Rough figures, taken from calculations and perturbed at random

approximate HSE06 predicts that the boron–boron complex (B<sub>C</sub>–B<sub>Si</sub>) in 4H-silicon carbide has an E<sub>b</sub> (positive = bound) for neutral defects of 1.56 eV.

approximate HSE06 gives the carbon–fluorine complex (C<sub>Si</sub>–F<sub>i</sub>) in α-quartz silicon dioxide [#154] (remark: some electrons of C_Si–F_i(-3) may be the host's own; C_Si–F_i(-3) may not be converged; C_Si–F_i can rearrange into a lower defect; some electrons of C_Si(-2) may be the host's own; the host may rearrange around C_Si(-2); F_i can rearrange into a lower defect) an E<sub>b</sub> (positive = bound) for Fermi level at the conduction band minimum of -0.47 eV.

approximate HSE06 predicts that La on Zr's site next to Si on Hf's site in HfZrO4 [Pc] (an ordered alloy) has an E<sub>b</sub> (positive = bound) for neutral defects of 0.95 eV.

approximate HSE06 gives the aluminum–boron complex (Al<sub>Si</sub>–B<sub>Si</sub>) in zircon-type hafnium orthosilicate (remark: the host may rearrange around Al_Si–B_Si(+1); Al_Si–B_Si can rearrange into a lower defect) an E<sub>b</sub> (positive = bound) for (Al<sub>Si</sub>–B<sub>Si</sub>)<sup>1+</sup> formed from Al<sub>Si</sub><sup>0</sup> + B<sub>Si</sub><sup>1+</sup> of 0.62 eV.